Wherever a method is named below, the value is a machine-learned estimate of what it would give, not a calculation or measurement. Some random noise has been added.

The short answer is that the estimated HSE06 E_bind (positive means attraction) for neutral pair from neutral constituents for a defect pair of Pd at an interstitial site and a Zn atom occupying a Sn lattice site in cassiterite (stannic oxide) is 4.4 eV.
If you need the interface segregation energy (lowest-energy interface site minus semiconductor bulk site) for interstitial B at the Rh/SiGe(001) interface (remark: an idealized interface), estimated r2SCAN gives -3.6 eV.
Q: What is the estimated r2SCAN interfacial segregation energy for Sn on a host lattice site placed at the YPb₂-on-Si(111) interface (remark: an idealized interface)? A: -0.6 eV.
The predicted segregation energy (minimum dopant energy over interface sites minus its energy within the semiconductor) for substitutional Mg at the interface of Si(001) with an overlayer of BaGe₆ (relaxed from COD 4341768) (remark: an idealized interface), using estimated r2SCAN, is -2.7 eV.
What does estimated HSE06 give for the association energy for neutral pair from neutral constituents (energy cost of separating the pair) of the N interstitial next to a P substitutional (N_i–P_Ge) in diamond-cubic Ge? 1.6 eV.
Here the work of separation (relaxed, with the impurity staying on whichever surface gives the lower energy) for the Ca(111)/TiSi(210) interface with B at a dose of 1.3e15 cm^-2 (remark: this method has passed no lab check, and failed one on pairs that react) is given by estimated r2SCAN+rVV10 as 2.31 J/m^2.
Turning to the Ru_i–Hf_i pair in zinc-blende GeSi (compositionally ordered alloy), the estimated HSE06 binding energy (positive if they attract) (between neutral defects) amounts to about 1.55 eV.
Property: segregation energy (minimum dopant energy over interface sites minus its energy within the semiconductor); system: an extra Ru atom between lattice sites at the Rh₂Si/Si(110) interface (remark: an idealized interface); estimated r2SCAN value: -2.42 eV.
The interfacial segregation energy (energy at the preferred interface site, taking the semiconductor interior as zero) for one Co atom in an interstitial position at the junction of YB₁₂ and Si(110) (remark: an idealized interface), according to estimated r2SCAN, is -1.2 eV.
The estimated r2SCAN result for the impurity-modified work of separation of Ag(111) on RuO₂(101) with 3.1 atoms of Cl per square nanometre between them (remark: not checked against measurements) is about 0.30 J/m^2.
Evaluating the segregation energy (best interface site versus semiconductor bulk, negative values favour pile-up) for S on the Si sublattice at the interface between a-Y₀.₈Ta₀.₂O₁.₇ and SiGe₃(001) (remark: an idealized interface; a learned potential made the glass) with estimated r2SCAN gives -1.8 eV.
For an interface between WB (relaxed from COD 9008954) and Si(110) containing F at an interstitial site (remark: an idealized interface), we find the estimated r2SCAN interface segregation energy (lowest-energy interface site minus semiconductor bulk site) to be -1.86 eV.
Estimated r2SCAN puts the interfacial segregation energy (energy at the preferred interface site, taking the semiconductor interior as zero) for Ni at an interstitial site where Sr₅Si₃ meets SiGe(001) (remark: an idealized interface) at -1.2 eV.
Evaluating the E$_b$ (neutral defects, positive if bound) for interstitial O next to interstitial S in cubic Y2O3 (Ia-3) with estimated HSE06 gives 1.52 eV.
This section concerns Au on B's site next to C on As's site in cubic BAs (F-43m), whose complex binding energy (positive = bound) for neutral pair from neutral constituents in estimated HSE06 is about 1.5 eV.
For the segregation energy per dopant atom for Ga on the Si sublattice at the boundary between Si(111) and a film of Nb₃In (remark: an idealized interface), the estimated r2SCAN value is about -0.96 eV.
